ML estimates for materials that may not exist (not first-principles results).

formula	functional	remark	per-atom formation energy [eV atom⁻¹]
amorphous Te51Hf49 oxide	ML-r2SCAN+rVV10	a learned potential made the glass	-2.35